Approximate values from a learned model for materials that may not exist:

In₂Na₂SiSe₆ (Cc) / ML-r2SCAN+rVV10 / electron effective mass: 0.3 m₀
HfSrC2 (Pnma), (100) surface / ML-r2SCAN meta-GGA / surface energy per unit area: 1.0 J/m²
Ti4Nb3Rh (Im-3m) / ML-r2SCAN meta-GGA / modulus of rigidity (G): 29 GPa
SnS (Pnma), Ga_Sn defect / ML-r2SCAN+rVV10 with HSE06 band edges (remark: further charges may be stable) / (1-/0) level relative to the valence band maximum: 0.4 eV